ML estimates (not calculations)

With ML-r2SCAN+rVV10, we obtain for amorphous titanium zirconium oxynitride (Ti0.56Zr0.44O1.687N0.209) (remark: a learned potential made the glass) a mass density (ρ) of 4.76 g/cc.
Calculations on a-P0.75H0.18N0.07 (ρ = 2.446 g/cm³) with ML-r2SCAN+rVV10 (remark: a learned potential made the glass) yield a Young's modulus of 87 GPa.